1. Sr2WO5 in Pna21: ML-r2SCAN+U static εr 19.4
2. hexagonal Rb2TiHf3O9 in P63/m: ML-r²SCAN static εr 15.7
3. tetragonal Li2WSe4 in I-42m: ML-r2SCAN and r2SCAN+rVV10 static εr 6.46
4. trigonal CsNiInF6 in P-31c: ML-r2SCAN+U and HSE06 static εr 5.47